Properties predicted by machine learning for known or invented materials (not first-principles results)

Calculations on La$_{6}$NiCu (Pmc2$_{1}$) with ML-r2SCAN yield a transport spin polarization of 3 %.
With ML-r2SCAN, we obtain for Y$_{7}$Ni$_{2}$Te$_{2}$ (Imm2) a transport spin polarization of 14 %.
With ML-r2SCAN+rVV10, we obtain for YFeTe$_{4}$ (P2/m) a transport spin polarization of 21 %.
With ML-r2SCAN+rVV10, we obtain for Sb2SrRu (Cmcm) a transport spin polarization of 8 %.
With ML-r2SCAN, we obtain for Sc$_{5}$Cr$_{3}$Ni$_{18}$Ge$_{16}$ (P-6m2) a transport spin polarization of 1 %.
Calculations on Ni$_{3}$VSeTe$_{3}$ (R3m) with ML-r2SCAN yield a transport spin polarization of -17 %.
Calculations on CaNi$_{6}$Al$_{6}$ (R32) with ML-r2SCAN yield a transport spin polarization of 12 %.
With ML-r2SCAN, we obtain for MnNi$_{6}$Ga (P4/mmm) a transport spin polarization of 53 %.